We used a machine-learned model to estimate what the named method would give for every value below; these are not calculations or measurements. Some random noise has been added.

This section concerns sulfur at a site normally held by Si where ZrCu5 meets silicon(111) (remark: an idealized interface), whose bulk-to-interface segregation energy in ML-predicted r²SCAN is -1.9 eV.
When substitutional nitrogen at the plane of contact between MgIn (relaxed from COD 1538230) and silicon(100) (remark: an idealized interface) is treated with ML-predicted r²SCAN, the interfacial segregation energy is -2.5 eV.
As for an interface holding aluminum at 11.6 atoms per nm² between potassium(110) and molybdenum monocarbide (10-11) (tungsten carbide type) (remark: this method has passed no lab check, and failed one on pairs that react), the film-substrate work of separation (including relaxation, with the impurity remaining on the surface where it is more stable) with ML-predicted r2SCAN+rVV10 comes out at 1.2 J/m2.
The impurity-modified work of separation for an interface holding 7.2 atoms/nm² of oxygen between silver(111) and B-terminated titanium diboride (0001) (aluminium diboride type) (remark: not checked against measurements), according to ML-predicted r²SCAN, is 0.86 J/m2.
Within the ML-predicted HSE approximation, the binding energy (positive if they attract) (between neutral defects) for the Cl_i–Al_i center in alpha-GaN takes the value about 1.9 eV.
Note that the ML-predicted HSE pairing energy (energy released on pairing) for neutral defects for a pair made of substitutional zinc and tungsten at an interstitial site in diamond-cubic germanium (Fd-3m, No. 227) is about 2.03 eV.
Entry for iron at an interstitial site at the interface that silicon(111) forms with lanthanum monoselenide (remark: an idealized interface): ML-predicted r²SCAN dopant segregation energy (best interface site relative to the semiconductor interior, negative if the interface is preferred) = -1.1 eV.
Question: For a complex of a tellurium atom occupying a fluorine lattice site and the lithium interstitial in cubic CaF₂, what is the binding energy E_b (positive = bound) for neutral pair from neutral constituents in ML-predicted HSE? Answer: 4.5 eV.
